A fitted model's guesses for real and hypothetical materials:

Crystal; Space group; Case; Method; Remark; Result
RbAgPuSe3; P21; -; ML-r2SCAN+rVV10; -; mean electron effective mass 10.4 electron masses
MgAl3P3S; Pmn21, orthorhombic; (010) face; ML-DFT (r2SCAN); -; ionization potential 5.61 eV
HeSr6La3Sc3SiO17; P-1, triclinic; (100) face; ML-DFT (r2SCAN); -; ionization potential 4.79 eV
Be2(NH3)B2N2F4; R3, rhombohedral; -; ML-r2SCAN+rVV10; -; bulk modulus 44.0 GPa
crystalline Ni3Tc/HfSiO4 stack, interfacial oxygen 4.5 nm⁻²; -; -; ML-DFT (r2SCAN); "a learned potential made the glass; this method failed a lab check"; effective work function 5.44 eV
BaIn2Sn4; Cmmm; -; ML-DFT (r2SCAN); -; predicted band gap 0.00 eV
LuYPd; I41/amd, tetragonal; -; ML-BEEF-vdW; -; predicted band gap 0.00 eV
Sr7Bi14As3; P321, trigonal; -; ML-r2SCAN+rVV10; -; bulk modulus 37.1 GPa